{"compound": "CaTc2Ge3", "space_group": "P6/mmm", "system": "(10-10) surface", "method": "an ML model of the study of adsorption in HSE06 (starting from r²SCAN's structures)", "adsorption energy E_ads of H at the HSE06 level [eV]": -0.65}